Properties predicted by machine learning for possibly hypothetical materials (not first-principles results).

We ran ML-DFT (r2SCAN) on monoclinic ordered Ba<sub>0.875</sub>Sr<sub>0.125</sub>Zn<sub>3</sub>Ge<sub>2</sub> (space group C2/m, monoclinic) and found that its width of hyperbolic range is 0.00 eV.

When tetragonal Ru<sub>2</sub>LaSi<sub>2</sub> (space group I4/mmm, tetragonal) is calculated with ML-DFT (r2SCAN), the width of hyperbolic range is 0.00 eV.